Estimates from a network trained on simulations (not calculations).

We ran ML-r²SCAN with HSE06's shift on non-crystalline Hf–Si–Ta–Zr–O (15.5 at.% Hf, 6.8 at.% Si, 6.5 at.% Ta, 3.5 at.% Zr and 67.7 at.% O) (remark: a learned potential made the glass; this method failed a lab check) and found that its estimated optical gap E_opt from Tauc extrapolation is 5.1 eV.
When amorphous Si62Pd22B14Hf2 oxynitride with 46% N is calculated with ML-r²SCAN with HSE06's shift (remark: a learned potential made the glass; this method failed a lab check), the estimated optical gap E_opt from Tauc extrapolation is 3.5 eV.
When Mg0.59La0.26Si0.12Ca0.03O0.5N0.5 glass is calculated with ML-r²SCAN with HSE06's shift (remark: a learned potential made the glass; this method failed a lab check), the estimated optical gap E_opt from Tauc extrapolation is 3.1 eV.
When (Bi2O3)0.55(B2O3)0.25(Ta2O5)0.2 glass is calculated with ML-r²SCAN with HSE06's shift (remark: a learned potential made the glass; this method failed a lab check), the estimated optical gap E_opt from Tauc extrapolation is 3.8 eV.